Surrogate-model predictions

When cubic CoAl (110) on tetragonal Mo₅Si₃ (110) is calculated with surrogate r²SCAN+rVV10, the interface separation energy is 4.01 J/m^2.
We ran surrogate r²SCAN+rVV10 on R-3m Sb2Te2Se(0001) on P4/nmm Ba2OTe(001) and found that its interface separation energy is 0.35 J/m^2.
When tetragonal LaCuOSe (101) on orthorhombic SrCaSi (101) is calculated with surrogate r²SCAN+rVV10, the interface separation energy is 1.09 J/m^2.
When C49 ZrSi₂ (010) on cubic NaCl (100) is calculated with surrogate r²SCAN+rVV10 (remark: this method failed a lab check: work of separation), the interface separation energy is 0.57 J/m^2.
We ran surrogate r²SCAN+rVV10 on Pnma NiGe(001) on P63/mmc Sr(0001) and found that its interface separation energy is 2.01 J/m^2.
We ran surrogate r²SCAN+rVV10 on delafossite PtCoO₂ (112̄0) on cubic MgAg (100) and found that its interface separation energy is 2.98 J/m^2.
When orthorhombic Ni₃B (010) on L12 VRh₃ (100) is calculated with surrogate r²SCAN+rVV10, the interface separation energy is 5.44 J/m^2.
We ran surrogate r²SCAN+rVV10 on hexagonal Hf (101̄1) on tetragonal Ba₂ZrO₄ (001) (remark: this method failed a lab check: work of separation) and found that its interface separation energy is 1.67 J/m^2.